# ML estimates for known or invented materials (not simulated directly)

ML-r²SCAN+rVV10 run on Ag2GaAsSe4 in P2221 finished: ΔE(VB1–VB2) = 0.02 eV
ML-r2SCAN run on Na3BeH5 in I4/mcm finished: ΔE(VB1–VB2) = 0.60 eV
ML-r2SCAN run on YBiO2Se in Cmcm finished: ΔE(VB1–VB2) = 0.19 eV
ML-r2SCAN run on monoclinic Ce(SbO4)Cl in C2/m finished: ΔE(VB1–VB2) = 0.13 eV